These calculated values have been blurred a little, so none is exact

| formula | symmetry | case | method | remark | result |
|---|---|---|---|---|---|
| LaAlO3 | R-3c | interstitial Ti diffusion, rhombohedral, charge +4 | approximate r2SCAN | In r2SCAN a form with the displaced host atom further from the guest, or the host further rearranged, lies up to 0.3 eV below the lowest compact form | kinetic barrier to long-range diffusion (in all three dimensions) 2.4 eV |
| ZrSiO4 | - | -1 state of H(i), zircon-type | approximate r2SCAN | - | migration barrier (in all three dimensions) 0.04 eV |
| anatase TiO2 | - | interstitially diffusing B in charge state +3 | approximate HSE06 | - | activation energy for migration (in all three dimensions) 0.94 eV |
| BN | - | Fe interstitial with charge 0, hexagonal, unpaired electrons: 2 | approximate r2SCAN | - | migration enthalpy (within the (0 0 1) plane) 0.77 eV |